According to ML-r2SCAN with HSE06 band edges, a substitutional Nd impurity at the Zn site (Nd_Zn) in ZnZrNb2O8 (No. 3) (remark: further charges may be stable; 4f levels left out) has an E(0/+) - E_VBM of 4.19 eV. According to ML-r2SCAN+rVV10, K3Li2SrNbCuAs4 (No. 1) has a shear elastic modulus of 15.9 GPa. At the ML-r2SCAN+rVV10 level, monolayer WS2 on TiN(100) shows an unrelaxed work of separation W_sep of 0.66 J/m². According to ML-r2SCAN+rVV10 with HSE06 band edges, Zn(0001) bonded to LaOBr(001) has an electron Schottky barrier of 1.53 eV. According to ML-r2SCAN+rVV10, the (100) surface of BAs (Pbam) has an E_vac − E_VBM of 5.07 eV. At the ML-r2SCAN and r2SCAN+rVV10 level, Ca2MnP2 (P-3) shows an optical dielectric constant of 8.3. At the ML-r2SCAN+rVV10 with HSE06 band edges level, N on S's site in Sn2GeS4 (Pm) (remark: further charges may be stable) shows an E(-/0) - E_VBM of 0.10 eV. According to ML-r2SCAN, a NiLa/amorphous Al2O3 stack, with 4.5 interfacial O atoms per nm² (remark: a learned potential made the glass; this method failed a lab check) has a gate electrode EWF of 3.17 eV. According to ML-r2SCAN, VGe(100) (No. 198) has a surface energy per unit area of 1.66 J/m². According to ML-r2SCAN, Hf2CuGa3 (P-3m1) has an ωp of 3.54 eV. At the ML-r2SCAN level, Sr4ZrPb3O12 (No. 2) shows a formation energy from the elements of -2.35 eV atom⁻¹. According to ML-r2SCAN, BaMoIO6 (No. 149) has a hole effective mass mh* of 6.4 m0. According to ML-r2SCAN+U+rVV10 on a learned potential's paths, migration of the K vacancy in KNiScCl6 (No. 149) (ion charge: 2, path: the easiest) has a migration barrier Em of 0.85 eV. At the ML-r2SCAN+rVV10 with HSE06 band edges level, a film of rock-salt TmN(100) on monoclinic Nb2O5(100), lattice match 2 (remark: 4f levels left out) shows a valence band offset (film relative to the substrate) of 3.06 eV. At the ML-HSE06 level, GdCu18Y9Sb7HfO36 (No. 156) shows an estimated energy gap of 0.46 eV. At the ML-r2SCAN level, ordered Al1.5In0.25Ga0.25BO3 (No. 4) shows a shear elastic modulus of 32.6 GPa.